Crystal & Symmetry & Method & Modulus of elasticity in shear [GPa] \\
\hline
SrLa2Al4 & Immm & ML-r2SCAN meta-GGA & 28.4 \\
Cr$_{5}$Ir$_{6}$Ga intermetallic & Immm, No. 71 & ML-r2SCAN meta-GGA & 132 \\
Ti8Co2CuRe3C9 & R3m & ML-r2SCAN meta-GGA & 148 \\
Ca$_{4}$Hf$_{4}$C$_{6}$Bi & R3, No. 146 & ML-r2SCAN meta-GGA & 52 \\
cadmium gallium oxide Cd$_{3}$GaO & Pnma, No. 62 & ML-DFT (PBEsol) & 23.8 \\
Dy$_{2}$Mn$_{3}$Al$_{2}$InGe$_{3}$ & Cmmm, No. 65 & ML-r2SCAN meta-GGA & 58 \\
thallium dysprosium selenide TlDy$_{6}$Se$_{4}$ & Cmcm, No. 63 & ML-r2SCAN meta-GGA & 36.3 \\
beryllium molybdenum oxide BeMoO$_{2}$ & P4/mmm, No. 123 & ML-r²SCAN+U & 100 \\